# Machine-learning estimates for known or invented materials (not first-principles results)

We ran ML-HSE06 + SOC on an AlₓGa₁₋ₓN (x = 0.5)/In₀.₁₂₅Al₀.₁₂₅Ga₀.₇₅N heterostructure, (101̄0) orientation, at the in-plane lattice constant of GaN (remark: this method failed a lab check) and found that its valence-band edge of Al₀.₅Ga₀.₅N above that of In₀.₁₂₅Al₀.₁₂₅Ga₀.₇₅N is -0.3 eV.
We ran ML-r2SCAN+rVV10 with HSE06 band edges on a Rb vacancy defect in Rb₂VSe₅ (C2, monoclinic) (defect formation energy minimized over growth conditions) (remark: further charges may be stable) and found that its formation energy for E_F in the middle of the band gap is 0.6 eV.
When a film of La₀.₈Ti₀.₂O₁.₆ on Ge is calculated with ML-r2SCAN with hybrid band edges (remark: a learned potential made the glass; this method failed a lab check), the conduction-band edge of La₀.₈Ti₀.₂O₁.₆ above that of Ge is 2.8 eV.
We ran ML-r2SCAN+rVV10 on a (112̄0)-oriented SnLi₂Te₃ surface (P3m1, trigonal) and found that its γ_surf is 0.3 J m⁻².
When CuCd₂MoSe₂S₂ (Cm, monoclinic) is calculated with ML-HSE06, the estimated energy gap is 0.4 eV.
When SrLaYRuO6 (Pc) is calculated with ML-r2SCAN (remark: without LO-TO splitting), the ω_max(Γ) is 691 cm^-1.
We ran ML-r2SCAN on Ca₂MgGa₆ (R3m, rhombohedral) and found that its free-carrier plasma frequency is 4.6 eV.
We ran ML-r2SCAN on a learned potential's paths on Oᵢ migration in BaB₂O₄ (Pnma, orthorhombic) (ion charge: -2, path: the easiest) and found that its migration energy is 0.6 eV.
When Hg2SrSe2S (Imm2) is calculated with ML-r2SCAN+rVV10, the G-modulus is 13 GPa.
When Tl₄PbSe₃ (P4/ncc, tetragonal) is calculated with ML-HSE06, the high-frequency relative permittivity is 14.
When the ML GeS/MoSi₂ (110) interface is calculated with ML-r2SCAN+rVV10 with HSE06 band edges (remark: this method failed a lab check), the electron Schottky barrier is 0.9 eV.
When Rb₂SeO₃ (P3̄m1, trigonal) is calculated with ML-r2SCAN (remark: without LO-TO splitting), the ω_max(Γ) is 808 cm^-1.
We ran ML-r2SCAN+rVV10 on Na₂Ag₂CaCl₆ (C2/m, monoclinic) and found that its effective mass of holes is 2.5 m0.
We ran an ML model of a dielectric-dependent hybrid + SOC on a β-AlₓIn₁₋ₓGaO₃ (x = 0.75)/β-(AlₓGa₁₋ₓ)₂O₃ (x = 0.375) heterostructure, (2̄01) orientation, at the in-plane lattice constant of β-AlGaO₃ (remark: this method failed a lab check) and found that its valence-band edge of β-Al₀.₇₅In₀.₂₅GaO₃ above that of β-Al₀.₇₅Ga₁.₂₅O₃ is 0.2 eV.
We ran ML-r2SCAN+rVV10 on K2Sc3AsSe7 (R-3) (remark: without LO-TO splitting) and found that its ω_max(Γ) is 279 cm^-1.
When an amorphous SiO₂/HfO₂ stack with an oxide layer whose cations are 75% beryllium and 25% thorium is calculated with ML-r2SCAN (remark: a learned potential made the glass; this method failed a lab check; the HfO2 is largely crystalline), the V_t shift is -0.07 V.
When amorphous Zr68W32 oxynitride with 12% N is calculated with ML-r2SCAN+rVV10 (remark: a learned potential made the glass), the elastic modulus (E) is 107 GPa.
We ran ML-r2SCAN on Ba₂Y(BO₃)₂F (P2₁/m, monoclinic) and found that its G-modulus is 35 GPa.
We ran ML-r2SCAN on the CaSi/AlGaAs₂ (001) metal-semiconductor junction and found that its interfacial energy per unit area (γ_int) is -0.5 J m⁻².
When a HgₓCd₁₋ₓTe (x = 0.5625)/Cd₀.₆₈₇₅Mg₀.₃₁₂₅Se₀.₁₂₅Te₀.₈₇₅ heterostructure, (001) orientation, at the in-plane lattice constant of ZnTe is calculated with ML-HSE06 + SOC (remark: this method failed a lab check), the valence-band edge of Hg₀.₅₆₂₅Cd₀.₄₃₇₅Te above that of Cd₀.₆₈₇₅Mg₀.₃₁₂₅Se₀.₁₂₅Te₀.₈₇₅ is 0.6 eV.
When AgMo2BrO8 (Cmc21) is calculated with ML-HSE06, the estimated energy gap is 2.4 eV.
When MnMoF₆ (P1̄, triclinic) is calculated with ML-r2SCAN+U, the conduction-band effective mass is 13 m0.
We ran an ML model of a dielectric-dependent hybrid + SOC on a NaTaₓSb₁₋ₓO₃ (x = 0.5)/SrHfO₃ heterostructure, (001) orientation, at the in-plane lattice constant of Ba₀.₅Ca₀.₅Hf₀.₇₅Ge₀.₂₅O₃ (remark: this method failed a lab check) and found that its conduction-band edge of SrHfO₃ above that of NaTa₀.₅Sb₀.₅O₃ is 1.6 eV.
When BeSiBiP (Cc, monoclinic) is calculated with an ML model of an optimally tuned hybrid with spin-orbit coupling, the estimated energy gap is 0.9 eV.